Surrogate-model predictions

## Pm-3m TmIn3(100) on Fm-3m CoSi2(111)
ML-predicted r2SCAN+rVV10 results
work of separation: 2.44 J/m²

## P63/mmc C(0001) on P21/c ZrO2(110)
ML-predicted r2SCAN+rVV10 results
remark: this method failed a lab check: work of separation
work of separation: 0.41 J/m²

## P-3m1 PtSe2(0001) on I-42m Cu2CdGeTe4(001)
ML-predicted r2SCAN+rVV10 results
remark: this method failed a lab check: work of separation
work of separation: 0.38 J/m²

## CaMg2N2 (0001)/ZnO (0001)A interface
ML-predicted r2SCAN+rVV10 results
work of separation: 2.23 J/m²

## Pd20Te7 (01-12)/RhTe (10-10) interface
ML-predicted r2SCAN+rVV10 results
work of separation: 1.47 J/m²

## IrO2 (110)/Bi2Te2S (0001) interface
ML-predicted r2SCAN+rVV10 results
remark: this method failed a lab check: work of separation
work of separation: 0.64 J/m²

## Fm-3m AgCl(100) on P63mc MgTe(10-10)
ML-predicted r2SCAN+rVV10 results
work of separation: 0.72 J/m²

## hexagonal YSi2 (11-20)/MgO (100) interface
ML-predicted r2SCAN+rVV10 results
remark: this method failed a lab check: work of separation
work of separation: 0.53 J/m²

## P2/c ScNbO4(010) on R-3m RbErO2(0001)
ML-predicted r2SCAN+rVV10 results
work of separation: 0.3 J/m²

## CoS2 (100)/YGe3 (010) interface
ML-predicted r2SCAN+rVV10 results
work of separation: 2.75 J/m²

## F-43m AlSb(110) on F-43m CdSe(110)
ML-predicted r2SCAN+rVV10 results
work of separation: 1.29 J/m²

## Pm-3m LaB6(111) on P4/mmm TiAl(101)
ML-predicted r2SCAN+rVV10 results
work of separation: 3.74 J/m²